Predictions of a model fitted to DFT (not simulated directly).

Task: estimate the ML-r2SCAN+rVV10 result for a Pb (001) coating on Sn-terminated SrSnO₃ (010).
Answer: interfacial distance 2.2 angstrom

Q: What does ML-r2SCAN+rVV10 give for a Ca (111) coating on α-cristobalite-structured SiO₂ (111)?
A: The interfacial distance is 1.3 angstrom.

Task: estimate the ML-r2SCAN+rVV10 result for an In (101) coating on corundum-structured Ga₂O₃ (011̄2).
Answer: interfacial distance 2.2 angstrom

Task: estimate the ML-r2SCAN+rVV10 result for a Cu (111) coating on Ta₂C (011̄1).
Answer: interfacial distance 2.1 angstrom